Compound  Symmetry  Method  Estimated smallest direct gap [eV]
Bi2OS2  Pnma, no. 62  ML-r²SCAN  1.63
C12H8S10As2W2  P-1, no. 2  ML-HSE  2.08
ZnCSiO5  Pnma  ML-r²SCAN  4.77
Rb2Li4AsP  Pmm2  ML-r²SCAN  1.29
Rb2PoSe4  C2/m  ML-r2SCAN+rVV10  1.24
CsAu3SnSi2Te6  R3, no. 146  ML-r2SCAN+rVV10  1.41
SrCaLa2Sb2Se2  I4/mmm  ML-r²SCAN  0.43
Sb4TeO5  Pmn21  ML-HSE  2.18
Ba2CaMgCr2F14  P-1, no. 2  ML-r2SCAN+U  4.21
ordered Cs0.25K0.25Na0.5Li3SiO4  I4/m, no. 87  ML-r²SCAN  5.69
Bi3SbPb4Cl4O8  P42/nnm, no. 134  ML-r²SCAN  1.54
Cs2SrP4O12  I-4, no. 82  ML-r²SCAN  6.39
Sr4Te2Se3  P32  ML-r2SCAN+rVV10  1.38
CaSn(SO4)2  P-3m1, no. 164  ML-HSE  5.05
Rb2YCsCl6  R-3, no. 148  ML-HSE  6.64
ZrSe3  P21/m, no. 11  ML-GW (G₀W₀@r2SCAN)  1.51